Estimates, from a fitted model

ML-estimated melting temperature [K]
CuRu₂Se₅ | 1207
V₀.₂₄Ti₀.₇₆S₂ | 1340
NaBi₂ | 697
Cu₀.₃Ag₀.₇I | 724
FO₂ | 142
CuP₅ | 958
Sn₄SeTe₃ | 1016
Al₆Te₄O₂₁ | 1672
Sr₂Mn₅Ni₃ | 1195
Fe4PtI | 1371
SnSbSeI₃ | 598
Gd4Bi3 | 1882
Br₃N | 249
Pd₀.₉Pt₀.₁ | 1770
In₀.₇₈Hg₀.₂₂ | 380
Li₂GaO₃ | 1592
Mn₃CdFeTe₃Se₂ | 1184
BrC | 574
CsO3 | 573
SrPrFe₃O₇ | 1804
Cs₆Cu₅Ge₂Te₁₀ | 946
Cs3TbAl3Br15 | 683
Pm-3m NbCo | 1756
YbTa | 1647